Estimates, from a fitted model

Columns: ML-estimated bandgap [electron volts]; ML-estimated highest zone-centre phonon frequency [cm⁻¹]; ML-estimated θ_D [K]; ML-estimated volume per atom [Å³]; ML-estimated Knoop hardness [GPa]
Bi1 K2 Li3 S7 Y2 2.11 367 285 23 2.02
Ag2 Ge1 S4 Zn1 2.54 395 254 21 2.49
Ge3 K2 Mg1 Se8 2.21 351 179 28 1.75
Al3 Pr1 S6 2.89 491 341 21 3.69
Pb$_{0.9}$Cd$_{0.1}$Te 0.35 45.8 167 33 0.430
Ba1 P2 Si1 1.85 514 297 25 5.9
LiCr0.31Mn1.69O4 1.32 685 510 10.1 7.2
Tl$_{1.99}$Rb$_{0.01}$Hg$_{3}$Te$_{4}$ 0.92 171 107 31 0.62
In1 O1 Te2 Tl1 0.89 472 143 28 1.34
K3 Mo1 O7 3.16 907 277 15.7 1.58
Ca1 In5 K1 O9 (P2$_{1}$/c, No. 14) 3.40 658 387 13.6 6.9
Ga$_{0.2}$Cu$_{3.8}$P$_{2}$O$_{9}$ (P$\bar{1}$, No. 2) 2.65 1157 439 11.2 6.3
K0.9Rb0.1Cu2BiS3 1.32 333 218 22 1.44
Ge1 S7 Sb2 Tl2 Zr1 1.68 397 201 26 0.95
Ba3 Na2 S12 Si4 4.12 612 254 25 2.42
Ba3Y2(PS4)4 3.39 591 252 25 2.38
Cu$_{0.88}$Ga$_{0.815}$Ge$_{0.17}$S$_{1.8}$Te$_{0.2}$ 1.95 385 325 19.7 3.98
AgIn$_{0.95}$Y$_{0.05}$O$_{2}$ 2.84 620 293 14.6 4.55
Ge2 O1 Te3 0.98 660 166 29 2.25
Al$_{0.95}$Ga$_{0.05}$Ag$_{1.75}$Sb$_{5.75}$Se$_{11}$ 1.02 295 170 26 1.12
H12 La4 Mn3 O30 P6 5.28 2551 416 10.9 3.59
Ti$_{0.6}$Ge$_{0.4}$N (Fm$\bar{3}$m, No. 225) 1.12 649 599 11.0 13.4
I-4 Cu2Zn0.4Cd0.6SnS4 1.38 353 282 21 2.77
H4HgO2Rb2Se2 2.33 2273 159 19.3 0.93